Estimates for ideal, clean interfaces

estimated r2SCAN+rVV10 gives a hexagonal Hf(0001)/Heusler Co2MnGe(110) junction a work of separation of 4.48 J/m².

estimated r2SCAN+rVV10 gives a hexagonal AuSn(10-11)/bcc Na(110) junction a work of separation of 1.55 J/m².

estimated r2SCAN+rVV10 gives a hexagonal WC(11-20)/cubic YPt3(111) junction a work of separation of 4.74 J/m².

estimated r2SCAN+rVV10 predicts that a tetragonal AuI(001)/trigonal BaZnO2(01-12) junction has a work of separation of 0.35 J/m².

estimated r2SCAN+rVV10 gives a hexagonal Cr2AlC(0001)/cubic LaRu2(111) junction a work of separation of 3.12 J/m².

estimated r2SCAN+rVV10 predicts that P4/nmm WO3(001) on F-43m CuCl(100) has a work of separation of 0.86 J/m².

estimated r2SCAN+rVV10 predicts that an orthorhombic Cu2SnTe3(010)/tetragonal Ti5Si4(100) junction has a work of separation of 2 J/m².

estimated r2SCAN+rVV10 gives a tetragonal Pt3Ge(211)/B2 TbMg(111) junction a work of separation of 3.99 J/m².